Neural-network predictions (not calculations).

GaSbSO [P6$_3$/mmc, No. 194], neutral O-site vacancy, O-rich growth conditions
functional: ML-r2SCAN
E$_{form}$: 3.27 eV

Ba$_5$Al$_{10}$Si$_4$Ge$_6$ [Pnma, No. 62], neutral Al-site vacancy, Al-rich growth conditions
functional: ML-r2SCAN
E$_{form}$: 1.14 eV

tungsten(IV) selenide [P6$_3$/mmc, No. 194], neutral Se-site vacancy, Se-rich growth conditions
functional: ML-r2SCAN
E$_{form}$: 3.18 eV

BaCuAlSi$_2$S$_7$ [P3$_1$, No. 144], neutral S-site vacancy, S-rich growth conditions
functional: ML-r²SCANh
E$_{form}$: 2.43 eV

TlIn$_3$Cl$_{10}$ [Pmma, No. 51], neutral Tl-site vacancy, Tl-rich growth conditions
functional: ML-r2SCAN
E$_{form}$: 3.53 eV

BCr$_4$S$_8$ [F$\bar{4}$3m, No. 216], neutral Cr-site vacancy, Cr-rich growth conditions
functional: ML-r2SCAN
E$_{form}$: 3.91 eV

Mn$_{23}$C$_6$ [Fm$\bar{3}$m, No. 225], neutral Mn-site vacancy, Mn-rich growth conditions
functional: ML-r2SCAN
E$_{form}$: 0.78 eV

NaAgGeSeS$_2$ [Cc, No. 9], neutral Ag-site vacancy, Ag-rich growth conditions
functional: ML-r²SCAN+rVV10
E$_{form}$: 0.86 eV

Sr3SnTeS3 [R3m], neutral Te vacancy, Te-rich
functional: ML-r2SCAN
E$_{form}$: 3.25 eV

Cs$_2$(SH)(SeH) [P4$_2$/m, No. 84], neutral Cs-site vacancy, Cs-rich growth conditions
functional: ML-r²SCAN+rVV10
E$_{form}$: 3.83 eV

MgSiO3 [Cmcm], neutral O vacancy, O-rich
functional: ML-r2SCAN
E$_{form}$: 6.63 eV

Hf$_5$Si [Cmmm, No. 65], neutral Hf-site vacancy, Hf-rich growth conditions
functional: ML-r2SCAN
E$_{form}$: 1.71 eV